Properties predicted by machine learning for materials that may not exist (not first-principles results).

When Nb3In3B3Pd17 (R-3) is calculated with ML-r²SCAN, the stiffness coefficient c44 is 51.3 GPa.
When Rb2ZnCl4 (P21) is calculated with ML-r2SCAN+U+rVV10, the stiffness coefficient c44 is 7.1 GPa.
When Hf12Mn11Os10W3 (P3m1) is calculated with ML-r²SCAN, the stiffness coefficient c44 is 102.6 GPa.
When Al3CoS6 (Cmc21) is calculated with ML-r2SCAN+rVV10 and r2SCAN, the stiffness coefficient c44 is 20.6 GPa.